Neural-network predictions for known or invented materials.

Calculations on tetragonal CaO₂ (001) deposited on rhombohedral MgCN₂ (011̄2) with ML-r2SCAN+rVV10 with HSE06 band edges yield a VBO (CaO₂ relative to MgCN₂) of -0.44 eV.
Calculations on LaAl0.25Lu0.75O3/NaSbO3 on YScO3(001) with an ML model of a dielectric-dependent hybrid+SOC (remark: this method failed a lab check) yield a CBO (NaSbO₃ relative to LaAl₀.₂₅Lu₀.₇₅O₃) of -4.04 eV.